Tl(0001)–antimonene monolayer interface by ML-r2SCAN+rVV10 → unrelaxed W_sep 0.49 J/m²
P6₃mc ZnO(101̄0)/Pnma YScO₃(110) heterostructure by ML-r2SCAN+rVV10 with HSE06 band edges → valence band step from YScO₃ to ZnO 0.38 eV
K₇SrCa₃I (space group C2/m) by ML-DFT (r2SCAN) → ΔHf -0.23 eV per atom
P-3m1 PtTe2(0001) on P21/m HfSe3(001) by ML-r2SCAN+rVV10 (remark: this method failed a lab check) → work of separation 0.33 J/m²
Y₀.₅La₀.₅ScO₃/Pb₀.₅Ba₀.₅SnO₃ heterojunction on a (001) NdScO₃ substrate by an ML model of a dielectric-dependent hybrid + SOC (remark: this method failed a lab check) → valence band step from Ba₀.₅Pb₀.₅SnO₃ to La₀.₅Y₀.₅ScO₃ -0.04 eV
Na2CrO2F4 (space group P21/c) by ML-DFT (r2SCAN) → valence-band hole effective mass 21.7 mₑ
NiCuBe₂ (space group Fm3̄m), Be and Ni on each other's sites, charge: 0 by ML-DFT (r2SCAN) → formation energy of a pair of neighbouring anti-site defects 0.65 eV
Ra₅Bi₂O₂ (110) (space group P4/mmm) by ML-r2SCAN+rVV10 → ionization energy 2.10 eV
PbSn6GeS8 (space group Pm), (011) surface, from the bulk band edges by ML-hybrid DFT (HSE06) → ionization energy 5.03 eV
CaMg₅Sb₂S₂N₆ (space group P1) by ML-DFT (r2SCAN) → ε_inf 4.89
Ga₀.₈₇₅In₀.₁₂₅Sb/InSb₀.₃₁₂₅P₀.₆₈₇₅ heterojunction on a (001) GaP₀.₀₆₂₅Sb₀.₉₃₇₅ substrate by ML-HSE06 + SOC (remark: this method failed a lab check) → conduction band step from In₀.₁₂₅Ga₀.₈₇₅Sb to InP₀.₆₈₇₅Sb₀.₃₁₂₅ -0.45 eV
La₂Zn₂O₅ (100) (space group Pnma), from the bulk band edges by ML-DFT (r2SCAN) → ionization energy 4.39 eV
Ca2ZnGaSi2Sb5S (space group P1) by ML-HSEsol (remark: without LO-TO splitting) → top zone-centre optical mode 436 cm^-1
BaTi₇Nb₇Tc₇ (011̄1) (space group P3m1) by ML-r2SCAN+rVV10 → work function 3.45 eV
Pm3̄n V₃Ge(100) on Fm3̄m PbF₂(111), fit 3 by ML-r2SCAN+rVV10 (remark: this method failed a lab check) → work of separation 1.56 J/m²
ScBaZn (210) (space group Pnma) by ML-DFT (r2SCAN) → energy of carbon adsorption with the regularized-restored SCAN (r²SCAN) functional 1.92 eV
ferroelectric orthorhombic hafnium dioxide, hafnium-site silicon (SiHf) by ML-DD-RSH-CAM (remark: further charges may be stable) → (0/−1) level relative to the valence band maximum 5.66 eV
InAs0.75P0.25/AlP on In0.25Al0.75As(001) by ML-HSE06 + SOC (remark: this method failed a lab check) → conduction band step from InAs₀.₇₅P₀.₂₅ to AlP 0.26 eV
GeO (space group R-3m) by ML-r2SCAN+U → shear modulus G 27.1 GPa
melt-quenched amorphous Ge-Se-Ga (34 at.% Se and 27 at.% Ga, balance Ge) by an ML model of a learned potential → volumetric mass density 4.75 g/cm^3
Hg₃CrO₆ (space group R3m), mercury self-interstitial (Hgᵢ) by ML-r2SCAN with HSE06 band edges (remark: further charges may be stable) → (+1/0) level relative to the valence band maximum 1.87 eV
Pb(111) in contact with Al-ended Nb₂AlC(0001) by ML-r2SCAN+rVV10 (remark: this method failed a lab check) → work of separation 1.58 J/m²
La3RhP4 (space group Immm), (010) surface by ML-r2SCAN+rVV10 → work function 3.55 eV
CdSnP14 (space group Pnma), Y on P's site, in the growth that favours it most by ML-r2SCAN with HSE06 band edges (remark: further charges may be stable) → defect formation energy E^f for a mid-gap Fermi level 2.60 eV